# Values estimated by a neural network for real and hypothetical materials (not calculations)

We ran ML-r2SCAN on Co₄Si₃ [R3c] and found that its abs. cross section per particle volume (small sphere in water, 700–1350 nm) is 4.88 μm²/μm³.

We ran ML-r2SCAN on ordered BaCaMg₂.₅Zn₂.₅ [Amm2] and found that its abs. cross section per particle volume (small sphere in water, 700–1350 nm) is 4.50 μm²/μm³.